Machine-learning estimates, not calculations

With surrogate HSE06, we obtain for the 1NN complex of one P atom in place of a host Ga atom with interstitial Li in zinc-blende GaAs (F-43m) a binding energy with pair and constituents neutral of 0.39 eV. With ML-estimated HSE06, we obtain for a hafnium atom occupying a tungsten site next to an oxygen atom at an interstitial site in 2H-WS2 (P63/mmc) an association energy for Hf_W(-2) + O_i(0) → Hf_W–O_i(-2) of 0.38 eV. Calculations on the +4 state of the Ti interstitial in AlN (wurtzite) with ML-estimated r2SCAN yield a kinetic barrier to long-range diffusion of 1.96 eV. With ML-predicted HSE06, we obtain for I on Si's site next to interstitial Mn in diamond cubic Si (Fd-3m) (remark: shallow levels aren't counted) a +1/0 level, VBM-referenced of 0.79 eV. With estimated HSE06, we obtain for substitutional Mn on the Al site directly beside the Li-on-Al substitution in α-Al2O3 (R-3c) (remark: shallow levels aren't counted) a transition level above valence band (-2/-3) of 4.72 eV. Calculations on Cr_Ag bound to a nearest-neighbour Ag vacancy in Ag (Fm-3m) (fcc) with ML-estimated r2SCAN yield a migration barrier of 0.7 eV. Calculations on a nearest-neighbor pair of an O interstitial and a S atom occupying an O site in β-Ga2O3 with ML-HSE06 (remark: shallow levels aren't counted) yield a +5/+4 level, VBM-referenced of 0.45 eV. Calculations on gallium in place of one silicon atom next to an iron interstitial in 3C-SiC (F-43m) with ML-predicted HSE06 yield a binding energy of the +2 complex of 1.39 eV. Calculations on substitutional Zr on the Si site and the Sc-on-Si substitution side by side in α-quartz SiO2 with surrogate HSE06 (remark: shallow levels aren't counted) yield a transition level for 0/-1 relative to the VBM of 1.9 eV. Calculations on the Fe_In substitutional defect as a nearest neighbour of Sc on the In sublattice in zinc-blende InP with estimated HSE06 (remark: shallow levels aren't counted) yield a ε(0/-1) measured down from the conduction band edge of 0.62 eV. With ML-estimated HSE06, we obtain for a C atom occupying a N site next to Sr at a Ga site in wurtzite GaN (P63mc) (remark: shallow levels aren't counted) a position of the +2/0 level above the VBM of 0.83 eV. Calculations on substitutional hafnium on the silicon sublattice next to scandium replacing a silicon atom in β-Si3N4 with ML-predicted HSE06 (remark: shallow levels aren't counted) yield a position of the -1/-2 level above the VBM of 5.06 eV.